## glassy Si₀.₄₅Al₀.₄Ta₀.₁₅O₁.₈₈
ML-r²SCAN+rVV10 results
remark: a learned potential made the glass
mass density: 3.43 g/cm³

## glassy silicon magnesium oxynitride (Mg/(Si+Mg) = 0.06, N/(N+O) = 0.49)
ML-r²SCAN+rVV10 results
remark: a learned potential made the glass
mass density: 2.74 g/cm³

## glassy Ta₀.₆₁Nb₀.₂₃Bi₀.₁₆O₂.₃₄
ML-r²SCAN+rVV10 results
remark: a learned potential made the glass
mass density: 6.95 g/cm³

## melt-quenched amorphous Ir-Ta (10 at.% Ta, balance Ir)
ML-r²SCAN results
remark: a learned potential made the glass
mass density: 15.31 g/cm³

## a-(SiO2)0.553(Na2O)0.176(HfO2)0.165(CaO)0.106
ML-r²SCAN+rVV10 results
remark: a learned potential made the glass
mass density: 3.47 g/cm³

## glassy Ni₀.₃₃P₀.₂₅B₀.₂₄Al₀.₁₈
ML-r²SCAN results
remark: a learned potential made the glass
mass density: 4.87 g/cm³

## glassy Si₀.₆₇Al₀.₂₅B₀.₀₈O₁.₈₃
ML-r²SCAN+rVV10 results
remark: a learned potential made the glass
mass density: 2.29 g/cm³

## glassy Si₀.₈Nb₀.₂O₂.₁
ML-r²SCAN+rVV10 results
remark: a learned potential made the glass
mass density: 2.62 g/cm³

## amorphous Zr44Co31Nb25
ML-r²SCAN results
remark: a learned potential made the glass
mass density: 7.61 g/cm³

## glassy Se₀.₈₁As₀.₁₁Ge₀.₀₅Y₀.₀₃
ML-r²SCAN+rVV10 results
remark: a learned potential made the glass
mass density: 4.32 g/cm³

## glassy Nb₀.₃₅Mg₀.₂₆Al₀.₂₂Hf₀.₁₇O₁.₈₁
ML-r²SCAN+rVV10 results
remark: a learned potential made the glass
mass density: 5.07 g/cm³

## glassy hafnium lanthanum oxynitride (La/(Hf+La) = 0.49, N/(N+O) = 0.13)
ML-r²SCAN+rVV10 results
remark: a learned potential made the glass
mass density: 7.79 g/cm³